Machine-learning estimates, not calculations

We ran ML-HSE06 on C replacing a Si atom paired with substitutional La on the Si sublattice in sinoite (Si2N2O) (remark: shallow levels aren't counted) and found that its ε(+1/0) referenced to the valence band edge is 0.92 eV. When the first-neighbour pair formed by Y at a site normally held by Hf and the F interstitial in polar orthorhombic HfO2 is calculated with ML-predicted HSE06, the binding energy (positive if they attract) (Fermi level at mid-gap) is 0.23 eV. When mobile interstitial Nb carrying total charge +2 in Al2O3 (θ-phase) is calculated with surrogate r2SCAN, the activation energy for migration is 1.09 eV. We ran ML-r2SCAN on Cd(Nb) diffusing via V(Nb) in Nb (bcc) and found that its migration barrier is 1.05 eV. We ran surrogate r2SCAN on Se interstitial in charge state 0 in Sc2O3 (Ia-3) (bixbyite) and found that its hopping barrier for long-range diffusion is 1.23 eV. We ran ML-estimated HSE06 on a complex of a N atom occupying a P site and a vacant P site in zinc-blende InP and found that its binding energy of the pair in charge state -1 is 0.16 eV. When Cl on N's site next to O on N's site in wurtzite AlN (P63mc) is calculated with ML-estimated HSE06 (remark: shallow levels aren't counted), the +3/+1 thermodynamic level below the CBM is 1.8 eV. We ran estimated r2SCAN on interstitial Zr in the +2 charge state in orthorhombic YF3 and found that its long-range migration barrier is 1.67 eV. When a complex of the Cl_i defect and one F atom in an interstitial position at nearest-neighbour separation in wurtzite GaN is calculated with ML-predicted HSE06 (remark: shallow levels aren't counted), the (0/-1) level measured from the valence band maximum is 2.93 eV. We ran ML-HSE06 on Ge at a site normally held by Si as a nearest neighbour of an extra Cl atom between lattice sites in c-Si (remark: shallow levels aren't counted) and found that its E(+1/0) − E_VBM is 1.07 eV. We ran ML-estimated HSE06 on the first-neighbour pair formed by the C interstitial and substitutional Hf on the Ti site in anatase TiO2 (I41/amd) (remark: shallow levels aren't counted) and found that its +4/+2 level, VBM-referenced is 2.92 eV. When the Se_C-Ni_i complex in 3C-SiC is calculated with ML-estimated HSE06, the binding energy of the pair in charge state +2 is 0.01 eV. We ran ML-predicted HSE06 on interstitial Fe next to interstitial H in HfZrO4 (Pc) (an ordered alloy) (remark: shallow levels aren't counted) and found that its +5/+4 transition level relative to the CBM (downward) is 4.69 eV. We ran ML-predicted HSE06 on a vacant Si site directly beside an extra N atom between lattice sites in SiGe, ordered as zinc blende (the real alloy is random) (remark: shallow levels aren't counted) and found that its ε(+1/0) − E_V is 0.11 eV. When Mg on C's site next to Zn on C's site in diamond is calculated with estimated HSE06, the binding energy (positive if they attract) (Mg_C(-1) + Zn_C(-1) → Mg_C–Zn_C(-2)) is 3.7 eV. When migration of interstitial scandium in SrTiO3 (I4/mcm) (tetragonal, charge +3) is calculated with surrogate r2SCAN, the kinetic barrier to long-range diffusion is 1.55 eV.